Estimates, from a fitted model

Table. ML-estimated band gap [electronvolts].
Ba0.09TiPb0.91O3: 3.62
Ba2SmInS0.25Te4.75: 1.42
ZnCu2PbS4: 1.20
Cs2Ba4B10PtO21: 3.10
InGa6.65Al0.35O12: 4.60
Ag3As0.6Sb0.4S3: 1.94
BiFeO2F: 1.85
BiNdSeSO: 0.57
Ba6Ti6S24H12 (R-3): 2.09
Cs2Pt0.25Sn0.75I6: 1.24
Cd5HgO6 (Fm-3m, #225): 2.00
Sr2Se2SO9: 4.93
CdFe2ZnS4.95Se0.05: 1.29
MnBaF9: 2.67
MgMoO6Se: 3.82
AgAl0.32Ga0.68O2: 2.62